the Mg0.0625Cd0.9375Se/Hg0.3125Zn0.6875Se0.375Te0.625 heterojunction, pseudomorphic on Zn0.5Cd0.5Te(001) was studied in ML-HSE06+SOC (remark: this method failed a lab check), where its electron barrier from the first layer into the second equals 0.1 eV.
Within ML-HSE06+SOC, the Cd0.8125Zn0.1875S/Sn0.09375Ge0.90625 heterojunction, pseudomorphic on Si0.5Ge0.5(001) (remark: this method failed a lab check) is found to have an electron barrier from the first layer into the second of 0.3 eV.
Within ML-HSE06+SOC, Al0.8125Ga0.1875P/In0.0625Ga0.9375Sb0.3125P0.6875 on Ge(110) (remark: this method failed a lab check) is found to have an electron barrier from the first layer into the second of 0.4 eV.
Within ML-HSE06+SOC, the GaAs/In0.5Ga0.5As0.25P0.75 heterojunction, pseudomorphic on GaAs(110) (remark: this method failed a lab check) is found to have an electron barrier from the first layer into the second of 0.1 eV.
the Ge0.28125Si0.71875/Ge heterojunction, pseudomorphic on Si(110) was studied in ML-HSE06+SOC (remark: this method failed a lab check), where its electron barrier from the first layer into the second equals 0.1 eV.
Within ML-HSE06+SOC, GaAs0.3125Sb0.6875/In0.3125Ga0.6875As on InSb(001) (remark: this method failed a lab check) is found to have an electron barrier from the first layer into the second of -0.4 eV.
Within ML-HSE06+SOC, the GaSb0.375As0.625/In0.25Al0.75As0.5Sb0.5 heterojunction, pseudomorphic on In0.25Al0.75As(001) (remark: this method failed a lab check) is found to have an electron barrier from the first layer into the second of 0.3 eV.
Within ML-HSE06+SOC, the Al0.0625Ga0.9375As0.4375Sb0.5625/Al0.75Ga0.25As0.6875Sb0.3125 heterojunction, pseudomorphic on InP(001) (remark: this method failed a lab check) is found to have an electron barrier from the first layer into the second of 0.3 eV.
the AlAs/GaSb0.375As0.625 heterojunction, pseudomorphic on InP(001) was studied in ML-HSE06+SOC (remark: this method failed a lab check), where its electron barrier from the first layer into the second equals -0.2 eV.
the ZnSe0.375S0.625/Zn0.5625Mg0.4375S0.625Se0.375 heterojunction, pseudomorphic on Zn0.9375Cd0.0625S(110) was studied in ML-HSE06+SOC (remark: this method failed a lab check), where its electron barrier from the first layer into the second equals 0.0 eV.
Within ML-HSE06+SOC, AlAs/AlAs0.0625N0.9375 on GaAs(001) (remark: this method failed a lab check) is found to have an electron barrier from the first layer into the second of 0.6 eV.
Within ML-HSE06+SOC, the Al0.9375Ga0.0625As0.375P0.625/Ga0.8125In0.1875P heterojunction, pseudomorphic on GaAs(001) (remark: this method failed a lab check) is found to have an electron barrier from the first layer into the second of 0.3 eV.